{"compound": "yttrium formate", "space_group": "#160", "method": "ML-HSE06", "estimated bandgap [eV]": 5.9}
{"compound": "Rh8SbTe2", "space_group": "#71", "method": "ML-HSE06", "estimated bandgap [eV]": 0.0}
{"compound": "Al2Co4Ge6O21", "space_group": "P-4", "method": "ML-HSE06", "estimated bandgap [eV]": 3.4}
{"compound": "In2Cu2Li4Tl4Te5S3", "space_group": "#3", "method": "ML-DD-RSH-CAM with spin-orbit coupling", "estimated bandgap [eV]": 1.3}
{"compound": "Sn2KRbBr6", "space_group": "#146", "method": "ML-HSE06", "estimated bandgap [eV]": 2.4}
{"compound": "U2Ca3KSbO12", "space_group": "#46", "method": "ML-HSE06", "estimated bandgap [eV]": 3.7}
{"compound": "BiYBa2O6", "space_group": "#148", "method": "ML-DD-r2SCANH with spin-orbit coupling", "estimated bandgap [eV]": 4.7}
{"compound": "BiSnCdSb", "space_group": "#160", "method": "ML-HSE06", "estimated bandgap [eV]": 0.0}